formula, symmetry, theory, result
Rh3ZnSn2, P4/mmm, ML-DFT (r2SCAN), mean interband ε2 from 800 to 2500 nm 25
Cs2AuBi, Cmme, ML-DFT (r2SCAN), electron polaron binding 9 meV
As2 Ba2 Ra1, "P-3m1, No. 164", ML-r²SCAN+rVV10, cohesive energy 3.7 eV/atom
Ni7 Ti1, "P4/mmm, No. 123", ML-DFT (r2SCAN), bulk over shear modulus 2.2